Estimates for ideal, clean interfaces

Formula  Theory  Remark  Result
La2Zr2O7(110) on an Au2O3(010) substrate  ML-predicted r2SCAN+rVV10  -  work per unit area to separate the interface into two free surfaces 1.74 J/m2
Im-3m Fe(100) on P4/nmm NdSF(001)  ML-predicted r2SCAN+rVV10  this method failed a lab check: work of separation  work per unit area to separate the interface into two free surfaces 1.92 J/m2
TiTe2(0001) on a TiSe(10-10) substrate  ML-predicted r2SCAN+rVV10  -  work per unit area to separate the interface into two free surfaces 0.38 J/m2
NbAs(001) on a Dy(0001) substrate  ML-predicted r2SCAN+rVV10  -  work per unit area to separate the interface into two free surfaces 3.44 J/m2
Mo(110) on a CdCN2(01-12) substrate  ML-predicted r2SCAN+rVV10  this method failed a lab check: work of separation  work per unit area to separate the interface into two free surfaces 1.97 J/m2
P63/mcm Y5Si3(10-10) on I4/mcm CuAl2(110)  ML-predicted r2SCAN+rVV10  -  work per unit area to separate the interface into two free surfaces 2.5 J/m2
MoSi2(110) on a Pd(100) substrate  ML-predicted r2SCAN+rVV10  -  work per unit area to separate the interface into two free surfaces 4.42 J/m2
Nb2AlC(0001) on a Bi2GeO5(100) substrate  ML-predicted r2SCAN+rVV10  this method failed a lab check: work of separation  work per unit area to separate the interface into two free surfaces 4 J/m2
PbF2(111) with a Fe(110) overlayer  ML-predicted r2SCAN+rVV10  this method failed a lab check: a work of adhesion's change between two substrates  reversible work per unit area to separate the interface into two free surfaces 1.17 J/m2
Zr3Ge(100) on a WO3(001) substrate  ML-predicted r2SCAN+rVV10  this method failed a lab check: work of separation  work per unit area to separate the interface into two free surfaces 3.38 J/m2
Al(111) on a Sb2Te2Se(0001) substrate  ML-predicted r2SCAN+rVV10  this method failed a lab check: work of separation  work per unit area to separate the interface into two free surfaces 0.44 J/m2
PtSb(10-10) on a fcc Co(100) substrate  ML-predicted r2SCAN+rVV10  -  work per unit area to separate the interface into two free surfaces 2.4 J/m2
P21/m TaSe3(001) on Pm-3n Mo3Ga(110)  ML-predicted r2SCAN+rVV10  -  work per unit area to separate the interface into two free surfaces 2.55 J/m2
CsF(100) on a hexagonal BN(0001) substrate  ML-predicted r2SCAN+rVV10  -  work per unit area to separate the interface into two free surfaces 0.21 J/m2
CuPd(110) on Ca-ended CaTiO3(010) (orthorhombic perovskite structure)  ML-predicted r2SCAN+rVV10  this method failed a lab check: a work of adhesion's change between two substrates  reversible work per unit area to separate the interface into two free surfaces 1.09 J/m2
Sr2Nb2O7(010) on a BaMgF4(010) substrate  ML-predicted r2SCAN+rVV10  -  work per unit area to separate the interface into two free surfaces 1.07 J/m2
Ta2Ni(211) on a Pt3Si(11-1) substrate  ML-predicted r2SCAN+rVV10  -  work per unit area to separate the interface into two free surfaces 4.85 J/m2
Cmc21 Si2N2O(110) on Pm-3m Sr3BiN(110)  ML-predicted r2SCAN+rVV10  -  work per unit area to separate the interface into two free surfaces 1.78 J/m2
Cmcm Zr3AlN(001) on Cmcm DyCl3(010)  ML-predicted r2SCAN+rVV10  this method failed a lab check: work of separation  work per unit area to separate the interface into two free surfaces 1.39 J/m2
Pm-3m AuZn(100) on Im-3m Ta(110)  ML-predicted r2SCAN+rVV10  -  work per unit area to separate the interface into two free surfaces 3.71 J/m2
SrMg(110) on a Pr2O2S(0001) substrate  ML-predicted r2SCAN+rVV10  this method failed a lab check: work of separation  work per unit area to separate the interface into two free surfaces 0.83 J/m2
hexagonal MoTe2(0001) on a SrNiF6(11-20) substrate  ML-predicted r2SCAN+rVV10  -  work per unit area to separate the interface into two free surfaces 0.6 J/m2
Ta2B(101) on an Ag(100) substrate  ML-predicted r2SCAN+rVV10  -  work per unit area to separate the interface into two free surfaces 2.94 J/m2
AuSn4(010) on a SnNb2O6(001) substrate  ML-predicted r2SCAN+rVV10  this method failed a lab check: work of separation  work per unit area to separate the interface into two free surfaces 0.44 J/m2